Surrogate-model predictions

Crystal & Functional & Remark & Work of separation [J m⁻²] \\
\hline
yttrium disilicate (110) (thortveitite structure)–magnesium(0001) interface & ML-r2SCAN+rVV10 & this method failed a lab check: a work of adhesion's change between two substrates & 0.82 \\
iridium monosilicide (011)/dicobalt boride (110) interface & ML-r2SCAN+rVV10 & - & 4.27 \\
BaMoO₃(100)/cobalt monosilicide (100) interface & ML-r2SCAN+rVV10 & - & 1.92 \\
Pm-3m ZrRu(100) on Pbam Ca2SnO4(010) & ML-r2SCAN+rVV10 & this method failed a lab check: work of separation & 4.14 \\
palladium diarsenide (100)/K₂HgO₂(001) interface & ML-r2SCAN+rVV10 & this method failed a lab check: work of separation & 0.38 \\
bcc tungsten(110)/RuAl₂(111) interface & ML-r2SCAN+rVV10 & this method failed a lab check: work of separation & 3.64 \\
cesium chloride (110)/ilmenite-type calcium stannate (01-12) interface & ML-r2SCAN+rVV10 & - & 0.61 \\
Fm-3m GdSb(100) on I4/m Ba2CaWO6(110) & ML-r2SCAN+rVV10 & this method failed a lab check: work of separation & 1.36 \\